Estimated by a model fitted to DFT

| Crystal | Method | Remark | Result |
|---|---|---|---|
| Co(0001)/O-terminated PdCoO₂(0001) (delafossite type) stack | ML-r2SCAN+rVV10 | this method has passed no lab check, and failed one on pairs that react | reversible work per unit area to separate the interface into two free surfaces 3.4 J/m2 |
| tetragonal TaNi₂(110)/tetragonal WB(001) stack | ML-r2SCAN+rVV10 | - | work per unit area to separate the interface into two free surfaces 5.3 J/m2 |
| tetragonal La₂BiO₂(101)/orthorhombic CuSe₂(010) stack | ML-r2SCAN+rVV10 | - | work per unit area to separate the interface into two free surfaces 1.5 J/m2 |
| Ce(001)/HfO₂(−111) (baddeleyite structure) stack | ML-r2SCAN+rVV10 | this method failed a lab check: a work of adhesion's change between two substrates | reversible work per unit area to separate the interface into two free surfaces 1.8 J/m2 |